Estimated by a model fitted to DFT

At the surrogate r2SCAN+rVV10 level, SrHg (100) deposited on CdTe (100) (remark: this method failed a lab check: work of separation) shows an ideal work of separation (W<sub>sep</sub>) of 1.3 J/m^2.